Estimated by a model fitted to DFT

{"compound": "α-Al2O3", "system": "interstitial Li atom next to the Cl_i defect", "method": "ML-estimated HSE06", "fixed-charge binding energy (q = +2) [eV]": 0.04}